Estimated by a model fitted to DFT

| Crystal | Method | Interface separation energy [J m⁻²] |
|---|---|---|
| P4/mmm TaRu(110) on Fm-3m Co2MnSn(100) | ML-r2SCAN+rVV10 | 4.9 |
| orthorhombic BaTiO₃(100) on a ZnAl₂O₄(100) substrate | ML-r2SCAN+rVV10 | 2.4 |
| CdF₂(110) on a BaO(100) substrate | ML-r2SCAN+rVV10 | 0.9 |
| Ti₂AlC(0001) on a Sc₅Ge₃(0001) substrate | ML-r2SCAN+rVV10 | 3.5 |